# A fitted model's guesses for known or invented materials

titanite-type CaAlTaO5, Li_Ca | ML-r²SCAN with HSE06 band edges (remark: further charges may be stable) | trap depth E_c − E_t (0/−) 4.5 eV
Be3Fe2Sn3Sb3P9 (#9), Pt_Be | ML-DD-RSH-CAM (remark: further charges may be stable) | trap depth E_c − E_t (0/−) 0.4 eV
Bi4Ge3O12 (#220), Cd_Bi | ML-DD-RSH-CAM (remark: further charges may be stable) | trap depth E_c − E_t (0/−) 4.3 eV
BaInSnH (#156), Va_H | ML-DD-RSH-CAM (remark: further charges may be stable) | trap depth E_c − E_t (0/−) 0.2 eV
Na9Ca3Al3N2O9 (P1), O vacancy | ML-HSE06 hybrid DFT (remark: further charges may be stable) | trap depth E_c − E_t (0/−) 0.0 eV
Sr3(BO3)As (#194), O_As | ML-r²SCAN with HSE06 band edges (remark: further charges may be stable) | trap depth E_c − E_t (0/−) 0.4 eV
Cd4BeS5 (R3m), S on Be's site | ML-r²SCAN with HSE06 band edges (remark: further charges may be stable) | trap depth E_c − E_t (0/−) 0.7 eV
Li8N2Te (#109), C_N | ML-HSE06 hybrid DFT (remark: further charges may be stable) | trap depth E_c − E_t (0/−) 1.4 eV
Sr4SnSe5 (#79), Se_Sn | ML-DD-RSH-CAM (remark: further charges may be stable) | trap depth E_c − E_t (0/−) 1.2 eV
Ga2O3 (R-3c), Sc on Ga's site | ML-DD-RSH-CAM (remark: further charges may be stable) | trap depth E_c − E_t (0/−) 0.0 eV
SbO(PO4) (#19), Va_O | ML-r²SCAN with HSE06 band edges (remark: further charges may be stable) | trap depth E_c − E_t (0/−) 0.5 eV
Ba2InTaO6 (#225), Va_O | ML-DD-RSH-CAM (remark: further charges may be stable) | trap depth E_c − E_t (0/−) 1.3 eV
Mg4P6N12S (I-43m), As on S's site | ML-r²SCAN with HSE06 band edges (remark: further charges may be stable) | trap depth E_c − E_t (0/−) 4.0 eV
Y3GaSe6 (#36), Ni_Y | ML-DD-RSH-CAM (remark: further charges may be stable) | trap depth E_c − E_t (0/−) 2.1 eV
Cs2VPoSe2 (#12), Ta_V | ML-r²SCAN with HSE06 band edges (remark: further charges may be stable) | trap depth E_c − E_t (0/−) 0.2 eV
LaSb5O12 (#166), N_O | ML-r²SCAN with HSE06 band edges (remark: further charges may be stable) | trap depth E_c − E_t (0/−) 2.6 eV